Estimated by a model fitted to DFT

surrogate HSE06 run on ferroelectric orthorhombic hafnium oxide, (Co_i + N_O) complex finished: pair binding energy for N_O^{••••} + Co_i^{•••} → (N_O-Co_i)^{•••••••} (energy released on pairing) = -1.46 eV
ML-predicted HSE06 run on α-quartz silica, (O_i + Cu_i) complex finished: pair binding energy for Fermi energy at the valence band edge (energy released on pairing) = -0.6 eV
ML-estimated HSE06 run on silicon, complex of a substitutional vanadium dopant and a substitutional germanium dopant finished: pair binding energy for neutral pair from neutral constituents (energy released on pairing) = 0.1 eV
ML-predicted HSE06 run on boron nitride in F-43m, no. 216, (I_N + Ge_B) complex finished: pair binding energy for neutral pair from neutral constituents (energy released on pairing) = 1.93 eV
surrogate HSE06 run on 4H-silicon carbide in P6_3mc, no. 186, (K_i + H_i) complex finished: pair binding energy for neutral pair from neutral constituents (energy released on pairing) = 2.83 eV
ML-predicted HSE06 run on zinc blende GeSi, (Re_Si + Ga_Si) complex, ordered alloy structure finished: pair binding energy for Ga_Si′ + Re_Si^{•} → (Ga_Si-Re_Si)^{×} (energy released on pairing) = 0.34 eV
surrogate HSE06 run on β-Ga2O3 in C2/m, Be on Ga's site next to Na on Ga's site finished: pair binding energy for neutral pair from neutral constituents (energy released on pairing) = 1.1 eV
ML-predicted HSE06 run on zinc oxide, (Nb_Zn + Ca_Zn) complex finished: pair binding energy for Ca_Zn^{×} + Nb_Zn^{••} → (Ca_Zn-Nb_Zn)^{••} (energy released on pairing) = 0.13 eV